Machine-learning estimates for real and hypothetical materials (not first-principles results)

1. cubic SrPd₂ (111) on top of orthorhombic BiF₃ (100): ML-r2SCAN+rVV10 with HSE06 band edges (remark: this method failed a lab check) n-type barrier height 1.5 eV
2. L12 Ni₃Si (100) on top of tetragonal BaZrN₂ (001): ML-r2SCAN+rVV10 with HSE06 band edges (remark: this method failed a lab check) n-type barrier height 0.5 eV